Machine-learning estimates, not calculations

According to estimated r²SCAN+rVV10, R-3m BaNiF6(11-20) on I41/amd ScVO4(100) has a work per unit area to separate the interface into two free surfaces of 0.4 J m-2.
According to estimated r²SCAN+rVV10, Ta$_2$GaC(0001) [P6$_3$/mmc] on a MgCu$_2$(111) [Fd-3m] substrate has a work per unit area to separate the interface into two free surfaces of 4.1 J m-2.
According to estimated r²SCAN+rVV10, an Ir(111)/Y$_2$Si$_2$O$_7$(110) stack (remark: this method failed a lab check: a work of adhesion's change between two substrates) has a reversible work per unit area to separate the interface into two free surfaces of 1.1 J m-2.
At the estimated r²SCAN+rVV10 level, YGe(001) [Cmcm] on a CuInS$_2$(101) [I-42d] substrate (remark: this method failed a lab check: work of separation) shows a work per unit area to separate the interface into two free surfaces of 1.5 J m-2.
According to estimated r²SCAN+rVV10, TaN(10-10) [P-6m2] on an YPO$_4$(110) [I4$_1$/amd] substrate (remark: this method failed a lab check: work of separation) has a work per unit area to separate the interface into two free surfaces of 0.6 J m-2.
At the estimated r²SCAN+rVV10 level, F-43m CdS(110) on Ia-3 La2O3(110) shows a work per unit area to separate the interface into two free surfaces of 1.2 J m-2.
According to estimated r²SCAN+rVV10, Hf$_2$Te(001) [C2/m] on an Er$_2$O$_2$Se(01-11) [P-3m1] substrate (remark: this method failed a lab check: work of separation) has a work per unit area to separate the interface into two free surfaces of 1.4 J m-2.
According to estimated r²SCAN+rVV10, LaMg$_3$(110) [Fm-3m] on a Ti$_5$Si$_3$(10-11) [P6$_3$/mcm] substrate has a work per unit area to separate the interface into two free surfaces of 2.4 J m-2.